Surrogate-model predictions (not calculations).

- Sr3ZrF10 [C2]: ML-r2SCAN shifted to the HSE06 gap ideal solar cell efficiency for a 0.5 μm thick absorber with direct absorption only 0.0 %
- Ba2PrInS5 [Cmc2_1]: ML-r2SCAN+rVV10 shifted to the HSE06 gap ideal solar cell efficiency for a 0.5 μm thick absorber with direct absorption only 8.1 %
- In12Lu4Ir2O15 [Pnn2]: ML-r2SCAN shifted to the HSE06 gap ideal solar cell efficiency for a 0.5 μm thick absorber with direct absorption only 14.7 %
- AsIrTe [P2_1/c]: ML-r2SCAN shifted to the HSE06 gap ideal solar cell efficiency for a 0.5 μm thick absorber with direct absorption only 15.7 %
- KMnSnCl5 [C2/c]: ML-r2SCAN+U+rVV10 shifted to the HSE06 gap ideal solar cell efficiency for a 0.5 μm thick absorber with direct absorption only 0.1 %
- Sr3V13In4O38 [C2/c]: ML-r2SCAN+U shifted to the HSE06 gap ideal solar cell efficiency for a 0.5 μm thick absorber with direct absorption only 17.7 %
- PbLa2Br2 [P-3m1]: ML-r2SCAN shifted to the HSE06 gap + spin-orbit coupling ideal solar cell efficiency for a 0.5 μm thick absorber with direct absorption only 4.7 %
- SrCaLa2Hf2Cr2O12 [P-1]: ML-r2SCAN+U shifted to the HSE06 gap ideal solar cell efficiency for a 0.5 μm thick absorber with direct absorption only 0.0 %
- Sr2BiScO5 [Cmc2_1]: ML-r2SCAN shifted to the HSE06 gap ideal solar cell efficiency for a 0.5 μm thick absorber with direct absorption only 1.0 %
- LuTa3O9 [Pnma]: ML-r2SCAN shifted to the HSE06 gap ideal solar cell efficiency for a 0.5 μm thick absorber with direct absorption only 0.0 %
- Sr2CaRhO6 [I4/m]: ML-r2SCAN shifted to the HSE06 gap ideal solar cell efficiency for a 0.5 μm thick absorber with direct absorption only 23.3 %
- C10H14IN5O5 [P2_1]: ML-r2SCAN+rVV10 shifted to the HSE06 gap ideal solar cell efficiency for a 0.5 μm thick absorber with direct absorption only 0.2 %
- K3Ta3O6(AlO3)2 [F-43m]: ML-r2SCAN shifted to the HSE06 gap ideal solar cell efficiency for a 0.5 μm thick absorber with direct absorption only 0.2 %
- Ba2AlV2O8(OH) [P-1]: ML-r2SCAN+U shifted to the HSE06 gap ideal solar cell efficiency for a 0.5 μm thick absorber with direct absorption only 0.0 %
- NaMnPaS4 [Imma]: ML-r2SCAN+rVV10 shifted to the HSE06 gap ideal solar cell efficiency for a 0.5 μm thick absorber with direct absorption only 11.0 %
- C2H6N4Sc [C2/c]: ML-r2SCAN+rVV10 shifted to the HSE06 gap ideal solar cell efficiency for a 0.5 μm thick absorber with direct absorption only 0.1 %
- K8Pa7NbB16O48 [Pmmn]: ML-r2SCAN shifted to the HSE06 gap ideal solar cell efficiency for a 0.5 μm thick absorber with direct absorption only 0.0 %
- MgTi2MnSnO8 [P2_1/c]: ML-r2SCAN+U shifted to the HSE06 gap ideal solar cell efficiency for a 0.5 μm thick absorber with direct absorption only 1.8 %
- KRbAg2Te2 [P-3m1]: ML-r2SCAN+rVV10 shifted to the HSE06 gap ideal solar cell efficiency for a 0.5 μm thick absorber with direct absorption only 30.1 %
- K4Tl3LaO8 [R-3m]: ML-r2SCAN shifted to the HSE06 gap ideal solar cell efficiency for a 0.5 μm thick absorber with direct absorption only 8.3 %
- NbSi2H6SeF5 [Cmc2_1]: ML-r2SCAN+rVV10 shifted to the HSE06 gap ideal solar cell efficiency for a 0.5 μm thick absorber with direct absorption only 0.8 %
- CuZn10GaS12 [P31m]: ML-r2SCAN shifted to the HSE06 gap ideal solar cell efficiency for a 0.5 μm thick absorber with direct absorption only 17.2 %
- Cs8AuTl5In6 [R-3c]: ML-r2SCAN+rVV10 shifted to the HSE06 gap ideal solar cell efficiency for a 0.5 μm thick absorber with direct absorption only 24.2 %
- Ge12H4O2S5 [Cm]: ML-r2SCAN+rVV10 shifted to the HSE06 gap ideal solar cell efficiency for a 0.5 μm thick absorber with direct absorption only 19.5 %